Note: every value here is a machine-learned estimate of the named method's result; none was calculated or measured. Some random noise has been added.

For the S interstitial bound to a vacancy with three P on neighbouring lattice sites in Ge, the capture energy (drop in energy on adding one neutral interstitial to the neutral cluster) expected from ML-HSE06 is 1.9 eV.
The ML-HSE06 number for the pair binding energy of the nearest-neighbour configuration of interstitial Ru and an interstitial Ag atom in germanium (remark: all defects neutral) is about 1.0 eV.
The ML-HSE06 prediction for the attachment energy (one extra neutral interstitial joining a neutral cluster, positive if bound) of a vacancy decorated with one Bi on adjacent substitutional sites in silicon after capturing interstitial Ni is 2.90 eV.
Method: ML-HSE06; property: pairing energy (isolated neutral defects minus neutral pair, positive if bound); structure: a single Mo interstitial directly beside substitutional Ag in Si (Fd-3m); value: about 1.8 eV.
At the ML-HSE06 level, the defect-defect binding energy for interstitial Co as a nearest neighbour of one Zr atom in an interstitial position in SiGe (F-43m) (remark: all defects neutral) is 1.5 eV.
Within ML-HSE06, the binding energy (separated minus paired, all defects neutral) for the nearest-neighbour pair of Ba on the Ge sublattice and Cu at a site normally held by Si in SiGe (F-43m) comes to about 1.9 eV.
ML-HSE06 | germanium containing La on a host lattice site and Hf occupying one Ge site as nearest neighbours | binding energy (separated minus paired, all defects neutral) | about 1.8 eV
Density functional theory with ML-HSE06 puts the pair binding energy (neutral charge states, negative if unbound) for Cd at a site normally held by Ge in the first coordination shell of the Ru_Ge substitutional defect in SiGe (F-43m) at about 0.40 eV.
Question: For the Au interstitial and the Sb_Ge substitutional defect in adjacent positions in the Ge lattice, what is the association energy (energy released on pairing, with all species neutral) in ML-HSE06? Answer: 0.3 eV.
At the ML-HSE06 level, the neutral complex binding energy for interstitial N and an interstitial Mn atom side by side in germanium is 2.77 eV.
As for Li occupying one Ge site immediately neighbouring the Sc interstitial in SiGe, the neutral complex binding energy with ML-HSE06 comes out at 3.23 eV.
